Estimates, from a fitted model

Properties of Ca₀.₉₂Mg₀.₀₈CO₃
ML-estimated thermal conductivity: 4.8 W m⁻¹ K⁻¹
Properties of Na2VCl3O11
ML-estimated band gap: 3.66 eV